ML-r2SCAN gives ZrNi3 on Ga2AsSb(001) an interface energy of 0.72 J/m².

ML-HSE06 gives Sn12H22CoN4O6 in P-1, No. 2 a predicted band gap of 1.97 eV.

ML-r2SCAN+rVV10 predicts that Ca12Nb6Pt9Se22S12 in C2/c has a bulk modulus of 57 GPa.

an ML model of the study of a defect (r2SCAN, against HSE06's band edges) predicts that P on S's site in K2PdSi5S12 in P212121 (remark: further charges may be stable) has a defect's formation energy in mid-gap, under the growth that favours it of 1.76 eV.

ML-HSE06 + SOC predicts that the junction between In0.0625Ga0.9375As0.5625Sb0.4375 and AlP on InP(110) (remark: this method failed a lab check) has a hole barrier from the first layer into the second of 1.08 eV.

ML-r2SCAN+rVV10 predicts that bilayer MgTl2Se4 (remark: this method failed a lab check) has a work of separation of 0.275 J/m².

ML-HSE06 gives Ta2O5 in P2_1/m, No. 11 a predicted band gap of 4.61 eV.

ML-r2SCAN+rVV10 gives amorphous Ga15Ge6Te69Se10 (remark: a learned potential made the glass) a formation energy of -0.09 eV/atom.

ML-r2SCAN+rVV10 with HSE06 band edges gives the interface between Ni(111) and LaAlO3(10−14) (rhombohedral perovskite structure) an electron barrier of 1.67 eV.

ML-r2SCAN predicts that the (01-2) face of Sr4La4AlTi7O21N3 in P1, No. 1 has a surface energy of 1.31 J/m².

ML-r2SCAN+U gives Zn7NiSi4O16 in Fdd2 a hole mass of 9.9 m_e.

ML-r2SCAN with HSE06 band edges predicts that 6H-SiC(0001) contacted by Y5Ge3 (remark: this method failed a lab check) has an electron barrier of 0.83 eV.

ML-r2SCAN gives amorphous Y38Mg35Zr16Si11 oxide (remark: a learned potential made the glass) a static dielectric constant of 15.5.

ML-r2SCAN+rVV10 gives K2Mg2Sn2HgSe8 in P-1, No. 2 a predicted band gap of 1.81 eV.

ML-HSE06, on the structure from r2SCAN+U predicts that Sr2CoSi2O7 in P-421m has an electronic permittivity of 2.80.

ML-r2SCAN predicts that CuCoSnS4 in Imma has a mean electron mass of 0.66 electron masses.